Note: every value here is a machine-learned estimate of the named method's result; none was calculated or measured. Some random noise has been added.

For the defect-pair binding energy (all species neutral, positive for attraction) for a pair of adjacent defects in Si (Fd-3m) comprising a single Li atom replacing Si and Sc substituting for Si, the ML-predicted HSE06 value is 3.1 eV.
Going by ML-predicted r2SCAN+rVV10, the work of separation after relaxation for a layer of Fe(110) on a substrate of rutile-type ZnF2(110) with a sheet density of 9.7e14 C atoms per cm² sandwiched between them (remark: this method failed a lab check: a work of adhesion's change between two substrates) should be 1.2 J/m2.
Evaluating the dopant segregation energy (best interface site relative to the semiconductor interior, negative if the interface is preferred) for a substitutional Sn atom at the Gd5Si3/Si(111) interface (remark: an idealized interface) with ML-predicted r2SCAN gives about -0.3 eV.
Checked the ML-predicted HSE06 interstitial-to-cluster binding energy for the complex formed when one Zn atom in an interstitial position joins a cluster of four As substituted next to a vacancy in germanium (remark: all defects neutral) and got 3.6 eV.
